# Learned estimates of DFT results for real and hypothetical materials

1. (130) PrNbSe2 surface (Cmcm): ML-r2SCAN+rVV10 surface energy γ 1.02 J m-2
2. F7Sc8VN16 (P-1): ML-DFT-r2SCAN estimated band-gap energy 0.66 eV
3. RbAcNb4P2S20 (P1): ML-HSEsol static dielectric constant κ 8.1
4. Ga2Te3 (Cmcm): ML-r2SCAN+rVV10 estimated band-gap energy 0.16 eV
5. Ta(110) on WO3(−101) (monoclinic tungsten trioxide structure): ML-r2SCAN+rVV10 (remark: this method failed a lab check) separation work 2.54 J m-2
6. Sc2CoIr (P4/mmm): ML-DFT-r2SCAN intraband plasma frequency 3.77 eV
7. Be3Al7HgSb7O32 (R3c), antisite O on the Al sublattice (O_{Al}): ML-DFT-HSE06 (remark: further charges may be stable) (0/−) acceptor level above the valence band 2.31 eV
8. α-W, Sn at infinite dilution: ML-DFT-r2SCAN heat of solution with respect to the pure elemental solute 1.84 eV
9. Zr21Co6Si12Ge10 (P-3m1): ML-DFT-r2SCAN bulk modulus B_0 144 GPa
10. amorphous Al0.21Te0.36Se0.43: ML-r2SCAN+D3 (remark: a learned potential made the glass) estimated bandgap energy with band tails omitted 1.17 eV
11. Ru(0001)/Ni2B(101) interface: ML-r2SCAN+rVV10 (remark: this method failed a lab check) separation work 4.82 J m-2
12. Ni (Fm-3m), dilute Au solute: ML-DFT-r2SCAN heat of solution with respect to the pure elemental solute 0.87 eV
13. (110) SnHgS2 surface (I-42d): ML-r2SCAN+rVV10 valence band maximum below the vacuum level 5.31 eV
14. (100) Ba(GaH4)2 surface (C2/m), from the bulk band edges: ML-DFT-r2SCAN valence band maximum below the vacuum level 6.73 eV
15. tetragonal BaCu2O2(101) on top of tetragonal BaCu2O2(001): ML-r2SCAN+rVV10 with HSE06 band edges valence-band edge of the film above that of the substrate -0.11 eV
16. film of crystalline Hf3TlN4 on HfO2: ML-DFT-r2SCAN (remark: a learned potential made the glass) ideal work of separation with unrelaxed surfaces 1.90 J m-2